# Output of a DFT surrogate for possibly hypothetical materials

Ni2Pt2W (No. 12) by ML-r²SCAN → ΔHf -0.19 eV/atom
ZnIn2GeO6 (R3) by ML-r²SCAN → CBM effective mass 0.224 mₑ